According to ML-hybrid DFT (HSE06), TaSnSeH2 (space group P4/mmm) has an estimated bandgap of 0.0 eV.
According to ML-hybrid DFT (HSE06), RuGe4 (space group P-1) has an estimated bandgap of 0.1 eV.